Predictions of a model fitted to DFT for possibly hypothetical materials

the Mo/ZnS (110) contact was studied in ML-DFT (r2SCAN), where its interface energy equals 1.4 J/m².

the Os/BAs (110) contact was studied in ML-DFT (r2SCAN), where its interface energy equals 2.2 J/m².

Within ML-DFT (r2SCAN), the Li/ZnTe (001) contact is found to have an interface energy of -3.4 J/m².

Within ML-DFT (r2SCAN), GdSi on BeTe(110) is found to have an interface energy of -0.5 J/m².

Cr3Si on Ge(111) was studied in ML-DFT (r2SCAN), where its interface energy equals 1.9 J/m².

Within ML-DFT (r2SCAN), PtGe2 on AlN(0001) is found to have an interface energy of 1.8 J/m².

ZrNi on ZnS(110) was studied in ML-DFT (r2SCAN), where its interface energy equals -0.4 J/m².

the Ca5Ge3/GaSb (110) contact was studied in ML-DFT (r2SCAN), where its interface energy equals -0.4 J/m².

Within ML-DFT (r2SCAN), the PtSi/N-terminated diamond (110) contact is found to have an interface energy of 5.0 J/m².

Within ML-DFT (r2SCAN), the TaPd2/AlGaAs2 (001) contact is found to have an interface energy of 0.7 J/m².

the MoSi2/Ga2AsP (001) contact was studied in ML-DFT (r2SCAN), where its interface energy equals 1.9 J/m².

the ScIr2/β-Ga2O3 (100) contact was studied in ML-DFT (r2SCAN), where its interface energy equals -1.3 J/m².

Ho on AlGaN2(0001) was studied in ML-DFT (r2SCAN), where its interface energy equals -2.1 J/m².

Within ML-DFT (r2SCAN), the Hf2Au/InAlAs2 (110) contact is found to have an interface energy of 0.4 J/m².

Within ML-DFT (r2SCAN), the Tb/ZnTe (001) contact is found to have an interface energy of -2.1 J/m².

Within ML-DFT (r2SCAN), Pt2Ge on AlN(000-1) is found to have an interface energy of 1.6 J/m².